1. monoclinic Ca10YGaSe12 in C2/m, no. 12: ML-r²SCAN+rVV10 predicted band gap 2.0 eV
2. orthorhombic La2Hf3 in Cmcm, no. 63: ML-DFT (r2SCAN) predicted band gap 0.0 eV
3. Nb4NiAlC2 in P-6m2: ML-DFT (r2SCAN) predicted band gap 0.0 eV
4. La3YPt2 in Cm: ML-DFT (r2SCAN) predicted band gap 0.0 eV